monolayer MoTe2 on Hf(0001)
functional: ML-r2SCAN+rVV10 with HSE06 band edges
remark: this method failed a lab check
electron barrier: 0.61 eV